# Machine-learning estimates for real and hypothetical materials (not calculations)

Calculations on PbSr2TeSe2 (space group Pmma) with ML-r2SCAN and r2SCAN+rVV10 yield a static εr of 31.6.
Calculations on InGeS (space group P-3m1) (temp. 300 K) with ML-r2SCAN+rVV10 yield an isotopically pure κph of 12.6 W m-1 K-1.
With ML-DFT (r2SCAN), we obtain for Mo3Ni (space group Immm) a ΔHf of 0.05 eV/atom.
With ML-r2SCAN+D3, we obtain for Si0.05As0.22Sb0.19Se0.54 glass (remark: a learned potential made the glass) an E_form of -0.14 eV/atom.
With ML-r2SCAN+rVV10, we obtain for Al0.24Ge0.05Se0.71 glass (remark: a learned potential made the glass) a density (d) of 3.98 g/cm^3.
With ML-r2SCAN+rVV10, we obtain for lanthanum zirconium hafnium oxynitride glass (Zr/(La+Zr+Hf) = 0.25, Hf/(La+Zr+Hf) = 0.1, N/(N+O) = 0.05) (remark: a learned potential made the glass) a Young's modulus of elasticity of 94 GPa.
With ML-DFT (r2SCAN), we obtain for ZnPd2Hf (space group Pmmn) a modulus of rigidity of 46.5 GPa.
With ML-DFT (r2SCAN), we obtain for crystalline TiWC2 on top of a-HfSiO4, with 2 interfacial O atoms per nm² (remark: a learned potential made the glass) a work of adhesion Wad for rigid separation of 1.80 J/m^2.
Calculations on a film of Mg2Si(110) [Fm-3m] on NaBr(110) [Fm-3m] with ML-r2SCAN+rVV10 (remark: this method failed a lab check) yield an interfacial work of separation of 0.65 J/m^2.
With ML-DFT (r2SCAN), we obtain for Nb2ZnLiO5N (space group Cm) a predicted energy gap of 2.77 eV.
With ML-r2SCAN+rVV10, we obtain for Fm-3m MgS(100) on R3m InGaZnO4(11-20) (remark: this method failed a lab check) an interfacial work of separation of 1.00 J/m^2.
Calculations on the Mg–Sc antisite pair in Sc2Mg3Si3O12 (space group Ia-3d) (charge: 0) with ML-DFT (r2SCAN) yield an E_f (close antisite pair) of 0.95 eV.
Calculations on LiLaPrZn16 (space group R3m) with ML-DFT (r2SCAN) yield a bulk elastic modulus of 82 GPa.
With ML-r2SCAN+rVV10, we obtain for the (001) surface of Ni11Sb (space group P4/nmm) an E_vac − EF of 4.58 eV.
Calculations on Sr4As2O(101) [I4/mmm] contacted by MoTe2(001) [P2_1/m] with ML-r2SCAN+rVV10 with HSE06 band edges (remark: this method failed a lab check) yield a Schottky barrier Φn of 1.44 eV.
Calculations on a-La0.5Si0.5O1.27N0.32/GaP with ML-r2SCAN with hybrid band edges (remark: a learned potential made the glass; this method failed a lab check) yield a conduction band offset (CBO, La0.5Si0.5O1.27N0.32 relative to GaP) of 1.82 eV.
Calculations on Ga0.08As0.16Te0.76 glass with an ML model of a learned potential yield a mass per unit volume of 5.55 g/cm^3.
Calculations on the point defect Li_Hg in Cd2HgSeS2 (space group Cmc2_1) with ML-r2SCAN+rVV10 with HSE06 band edges (remark: further charges may be stable) yield a (0/1-) acceptor level above the valence band of 0.07 eV.
With ML-r2SCAN+rVV10, we obtain for a film of LaCu2(0001) [P6/mmm] on GaAs(110) [F-43m] (remark: this method failed a lab check) an interfacial work of separation of 1.85 J/m^2.
With ML-r2SCAN+rVV10, we obtain for Ca(111)/ZrC(001) (remark: this method failed a lab check) an interfacial work of separation of 1.52 J/m^2.
With ML-DFT (r2SCAN), we obtain for Ir2CuO5 (100) (space group P2_1) an E_surf of 1.34 J/m^2.
With ML-r2SCAN+rVV10, we obtain for HfGe3O8 (space group Cm) a modulus of rigidity of 83 GPa.
Calculations on Cs3BiSb2Pb12O23 (space group P1) with ML-r2SCAN+U, with HSE06's ε∞ yield a static εr of 16.5.
Calculations on Ho5Cs3Se8 (space group I4/mmm) with ML-DFT (r2SCAN) (remark: 4f levels left out) yield a predicted energy gap of 0.00 eV.
With ML-hybrid DFT (HSE06), we obtain for Gd2Si2O7 (space group P-1) a predicted energy gap of 6.50 eV.
With an ML model of a learned potential, we obtain for amorphous Te58Ge7Se35 a mass per unit volume of 5.14 g/cm^3.
Calculations on 1L PtSe2/CuZn(110) with ML-r2SCAN+rVV10 with HSE06 band edges (remark: this method failed a lab check) yield a Schottky barrier Φn of 0.89 eV.
With ML-DFT (r2SCAN), we obtain for the neutral point defect Vac_Se in Ba4Sb2Se (space group I-42d) (Se-rich) a defect formation energy of 4.90 eV.
With ML-DFT (r2SCAN), we obtain for RhCo2Al6Mg24 (space group Immm) a predicted energy gap of 0.00 eV.
Calculations on GeNb2O6 (space group C2/c) with ML-DFT (r2SCAN) yield a bulk elastic modulus of 109 GPa.
With ML-DFT (r2SCAN), we obtain for amorphous Zr80Ge11Al9 oxide (remark: a learned potential made the glass) a static relative permittivity εr of 20.5.
With ML-DFT (r2SCAN), we obtain for Ag4Ca3Si3 (space group Immm) a ΔHf of -0.35 eV/atom.